compound  symmetry  functional  highest plasma frequency [eV]
Zr3ZnIn2Al3  P-62m  ML-r2SCAN meta-GGA  3.01
In₃GaAu₁₂Se₂₄  R-3, No. 148  ML-r2SCAN meta-GGA  1.56
CaAu₂Sb₂  P4/nmm, No. 129  ML-r2SCAN+rVV10  4.79
Sn₂Cu₄AgSb₃  C2/m, No. 12  ML-r2SCAN meta-GGA  5.22
Ag₄AuO  Cmcm, No. 63  ML-r2SCAN+rVV10  4.75
Pd₅NiSe  P4/mmm, No. 123  ML-r2SCAN meta-GGA  3.00
Mn₃ZrZn₄  P4/mmm, No. 123  ML-r2SCAN meta-GGA  3.21
Pt₃Cu₂  Pnma, No. 62  ML-r2SCAN meta-GGA  4.13